## InBe₂BiS₄ in I4̄2m
ML-DFT-r2SCAN results
electronic part of the relative permittivity at the r²SCAN level: 8.3

## Cr₅P₃ in P6₃/mcm, (101̄1) face
ML-r2SCAN+rVV10 results
electron work function: 4.30 eV

## ZrNd₂PbO₇ in P4₁22
ML-DFT-r2SCAN results
formation energy: -3.01 eV/atom

## body-centered cubic Mo, dilute-limit Cr incorporation
ML-DFT-r2SCAN results
enthalpy of solution from the pure element: 0.20 eV

## SnTi₂PbO₆ in P4/mmm
ML-DFT-HSE06 results
predicted energy gap: 1.95 eV

## SnCo₂La₆ in Immm, interchange of one La atom and one Sn atom, charge: 0
ML-DFT-r2SCAN results
ΔE for site exchange of a nearby atom pair: 1.51 eV

## YHF₂ in Fm3̄m
ML-DFT-r2SCAN results
electronic part of the relative permittivity at the r²SCAN level: 3.14

## scandium-tellurium glass (32 at.% Sc and 68 at.% Te)
ML-r2SCAN+rVV10 results
remark: a learned potential made the glass
density ρ: 4.98 g/cc

## AlAgLa₂ in P2₁/m
ML-DFT-r2SCAN results
Drude plasma energy ħΩ_p: 2.17 eV

## Ni₇GeO₁₆ in P3̄m1
ML-r2SCAN+U and HSE06 results
high-frequency dielectric constant: 7.27

## 1L-arsenene/Re (0001)
ML-r2SCAN+rVV10 results
unrelaxed separation energy per unit area: 1.74 J/m2

## 1L-SnS/ZrTe₂
ML-r2SCAN+rVV10 with HSE06 band edges results
remark: this method failed a lab check
ΦBn: 1.76 eV

## Ir₂La₆C in C2/m, migration of the La vacancy, path: the easiest
ML-r2SCAN on a learned potential's paths results
E_mig: 0.70 eV

## Ca2ZnAl in Pmc21, neutral Zn vacancy, Zn-rich
ML-DFT-r2SCAN results
E_f: 0.99 eV

## Li₃PO₄ in Pmn2₁, substitutional N impurity at the O site
ML-r2SCAN with HSE06 band edges results
remark: further charges may be stable
ε(0/-) − Ev: 3.59 eV

## Cr₃P in F4̄3m
ML-DFT-r2SCAN results
room-temperature resistivity: 84 uOhm cm

## RuUAs₂ in P4/nmm, (102) face
ML-RPBE results
ΔE_ads(CH₃) at the RPBE level: 0.45 eV

## amorphous SiO2/HfO2 with an oxide layer of 75% Ti and 25% Cs
ML-DFT-r2SCAN results
remark: a learned potential made the glass; this method failed a lab check; the HfO2 is largely crystalline
Vth shift: -0.651 V

## Ca-Al-Si-O glass (cation ratio Ca:Al:Si = 51:35:14)
ML-DFT-r2SCAN results
remark: a learned potential made the glass
static dielectric constant: 10.2

## Pm-3m PrHg(110) on Fm-3m BaO(100)
ML-r2SCAN+rVV10 with HSE06 band edges results
remark: this method failed a lab check; 4f levels left out
ΦBn: -0.04 eV

## NiCu4In in P63mc, (10-10) surface
ML-DFT-r2SCAN results
CH₃ adsorption energy using the regularized-restored SCAN (r²SCAN) functional: 0.64 eV

## Nb₄As₃Se in Pm, (102̄) face
ML-r2SCAN+rVV10 results
γ_surf: 1.62 J/m2

## GaMgYCa in F4̄3m
ML-DFT-r2SCAN results
modulus of rigidity: 30.9 GPa

## VCu₃S₄ in P4̄3m, substitutional Si impurity at the vanadium site
ML-r2SCAN with HSE06 band edges results
remark: further charges may be stable
ε(0/-) − Ev: 0.54 eV